A fitted model's guesses

When a CsLiAl2Se2Cl4(010) slab (space group C2/c) is calculated with ML-r2SCAN, the ionisation energy is 6.17 eV.
We ran ML-r2SCAN on a Ge4SiO4TeSe5(001) slab (space group C2) and found that its ionisation energy is 6.00 eV.
We ran ML-r2SCAN on an Y2(BeO2)3(0001) slab (space group R-3c) and found that its ionisation energy is 5.89 eV.
We ran ML-r2SCAN+rVV10 on a Na5Ge2Se5(1-30) slab (space group P-1) and found that its ionisation energy is 4.50 eV.